Estimates for ideal, clean interfaces

1. Pm-3m YAg(110) on P-62m NaO(10-10): estimated r2SCAN+rVV10 (remark: this method failed a lab check: work of separation) interface separation energy 3.1 J/m^2